Approximate values from a learned model (not simulated directly).

## amorphous Zr63Si19Hf18 oxide
ML-r2SCAN+rVV10 results
remark: a learned potential made the glass
modulus of elasticity: 125 GPa

## Y5Ni6In11 (Cmmm)
ML-r2SCAN results
shear elastic modulus: 46.4 GPa

## La2O2(CN2) (Cmce)
ML-HSE06 results
estimated energy band gap: 4.85 eV

## amorphous Si11Ga14Se36Te39
ML-r2SCAN+D3 results
remark: a learned potential made the glass
energy of formation per atom: -0.22 eV atom⁻¹

## Ca3Sn2Rh6Au3 (Cm)
ML-r2SCAN results
plasma frequency ω_p: 2.76 eV

## AlAsO4(001) slab (Cmmm)
ML-r2SCAN results
γ_surf: 1.41 J m-2

## CsPbNiCl6 (P1)
ML-r2SCAN+U+rVV10 results
hole effective mass: 8.6 m₀

## HgNbSe3 (P21)
ML-HSE06 results
estimated energy band gap: 0.13 eV